Surrogate-model predictions

At the ML-predicted r2SCAN+rVV10 level, Ti$_5$Si$_3$(0001) [P6$_3$/mcm] on a Rb$_2$PbCl$_6$(111) [Fm$\bar{3}$m] substrate (remark: this method failed a lab check: work of separation) shows a work of separation of 2.86 J/m².